Al10Cu2PtAu2 (Ima2) was studied in ML-DFT-PBEsol, where its modulus of elasticity in shear equals 50 GPa.
CZr3As4 (C2/m) was studied in ML-DFT-r2SCAN, where its modulus of elasticity in shear equals 66 GPa.
Within ML-DFT-r2SCAN, the (10-1) face of BaTb2O4 (P21/m) (remark: 4f levels left out) is found to have a VBM depth below vacuum of 4.27 eV.
GaMoO4 (Cmmm) was studied in ML-r²SCAN+U and HSE06, where its high-frequency dielectric constant ε∞ equals 5.51.
Within ML-HSE06+SOC, the junction between InGaN (6.25% In) and AlGaN (81.25% Al) on Al0.1875Ga0.8125N(0001) (remark: this method failed a lab check) is found to have a valence band discontinuity ΔEv (positive if higher in In0.0625Ga0.9375N) of 0.61 eV.
the junction between K0.5Ag0.5SbO3 and Na0.5Ag0.5TaO3 on La0.5Bi0.5In0.5Lu0.5O3(001) was studied in an ML model of a dielectric-dependent hybrid+SOC (remark: this method failed a lab check), where its conduction band discontinuity ΔEc (positive if higher in Na0.5Ag0.5TaO3) equals 2.23 eV.
amorphous Na0.87Ta0.07Zr0.06Ox was studied in ML-r²SCAN+rVV10 (remark: a learned potential made the glass), where its mass density ρm equals 3.58 g/cm^3.
CdZn2BeTe4 (C2/m) was studied in ML-DFT-HSE06 (remark: without LO-TO splitting), where its ω_max(Γ) equals 447 cm-1.
Within ML-DFT-r2SCAN, an amorphous SiO2/HfO2 stack with an oxide layer whose cations are 50% niobium and 50% germanium (remark: a learned potential made the glass; this method failed a lab check; the HfO2 is largely crystalline) is found to have a change in threshold voltage of -0.146 V.
Cl on O's site in YInO3 (P63cm) was studied in ML-r²SCAN with HSE06 band edges (remark: further charges may be stable), where its ε(0/+) − Ev equals 3.50 eV.
Within ML-r²SCAN and HSE06, BaLu2Si3O10 (P21/m) is found to have a low-frequency dielectric constant of 9.4.
amorphous In0.63Hf0.22Ta0.15Ox was studied in ML-r²SCAN+rVV10 (remark: a learned potential made the glass), where its Young's modulus (Y) equals 112 GPa.
Sr2P2S6 (R-3) was studied in ML-r²SCAN+rVV10 (remark: without LO-TO splitting), where its ω_max(Γ) equals 592 cm-1.
CoZnAl2 (P4/mmm) was studied in ML-DFT-r2SCAN, where its Drude plasma energy ħΩ_p equals 5.59 eV.
InCo12B6 (R-3m) was studied in ML-DFT-r2SCAN, where its Drude plasma energy ħΩ_p equals 2.57 eV.
SrInF5 (C2/c) was studied in ML-DFT-r2SCAN, where its CBM effective mass equals 0.63 m0.